Estimated by a model fitted to DFT

Within ML-predicted r2SCAN+rVV10, hexagonal NbSe<sub>2</sub>(0001) covered by hexagonal Ti(10-10) is found to have a work of separation W<sub>sep</sub> of 2.91 J m⁻².
trigonal Pd<sub>3</sub>P<sub>2</sub>S<sub>8</sub>(0001) covered by hcp Tl(0001) was studied in ML-predicted r2SCAN+rVV10 (remark: this method failed a lab check: work of separation), where its work of separation W<sub>sep</sub> equals 0.23 J m⁻².
Within ML-predicted r2SCAN+rVV10, I4/mcm Hf2Ge(211) on Fm-3m Au(100) is found to have a work of separation W<sub>sep</sub> of 3.3 J m⁻².
α-Ge<sub>3</sub>N<sub>4</sub>(10-10) covered by orthorhombic SrNbO<sub>3</sub>(010) was studied in ML-predicted r2SCAN+rVV10 (remark: this method failed a lab check: work of separation), where its work of separation W<sub>sep</sub> equals 2.66 J m⁻².
rhombohedral Bi<sub>2</sub>Te<sub>3</sub>(0001) covered by tetragonal MoSi<sub>2</sub>(001) was studied in ML-predicted r2SCAN+rVV10 (remark: this method failed a lab check: work of separation), where its work of separation W<sub>sep</sub> equals 0.65 J m⁻².
tetragonal PdHg(110) covered by orthorhombic YGe(111) was studied in ML-predicted r2SCAN+rVV10, where its work of separation W<sub>sep</sub> equals 1.94 J m⁻².
Within ML-predicted r2SCAN+rVV10, Sr(111) on BeAl2O4(100) (olivine structure) (remark: this method failed a lab check: a work of adhesion's change between two substrates) is found to have a work of separation W<sub>sep</sub> of 1.85 J m⁻².
hexagonal BaAg<sub>5</sub>(11-21) covered by D022 NbGa<sub>3</sub>(112) was studied in ML-predicted r2SCAN+rVV10, where its work of separation W<sub>sep</sub> equals 1.98 J m⁻².
P63/mmc V2AlC(0001) on I-4 Ti3Ge(101) was studied in ML-predicted r2SCAN+rVV10, where its work of separation W<sub>sep</sub> equals 4.35 J m⁻².
Within ML-predicted r2SCAN+rVV10, Fd-3m LuRh2(110) on Pnma YAlO3(100) (remark: this method failed a lab check: work of separation) is found to have a work of separation W<sub>sep</sub> of 2.18 J m⁻².
TiAl(101) on W2C(111) (ζ-Fe2N structure) was studied in ML-predicted r2SCAN+rVV10 (remark: this method has passed no lab check, and failed one on pairs that react), where its work of separation W<sub>sep</sub> equals 3.81 J m⁻².
tetragonal NdOBr(001) covered by orthorhombic SiS<sub>2</sub>(010) was studied in ML-predicted r2SCAN+rVV10, where its work of separation W<sub>sep</sub> equals 0.28 J m⁻².
tetragonal BaNb<sub>4</sub>O<sub>6</sub>(001) covered by TaN(11-20) (P-62m) was studied in ML-predicted r2SCAN+rVV10, where its work of separation W<sub>sep</sub> equals 2.02 J m⁻².
Within ML-predicted r2SCAN+rVV10, Pt(111)/BiOCl(001) (matlockite structure) (remark: this method failed a lab check: a work of adhesion's change between two substrates) is found to have a work of separation W<sub>sep</sub> of 0.47 J m⁻².
Within ML-predicted r2SCAN+rVV10, V(110)/Li<sub>2</sub>O(111) (antifluorite structure) (remark: this method failed a lab check: a work of adhesion's change between two substrates) is found to have a work of separation W<sub>sep</sub> of 0.75 J m⁻².
Within ML-predicted r2SCAN+rVV10, cubic CuI(111)A covered by hexagonal NbSi<sub>2</sub>(0001) (remark: this method failed a lab check: work of separation) is found to have a work of separation W<sub>sep</sub> of 1.21 J m⁻².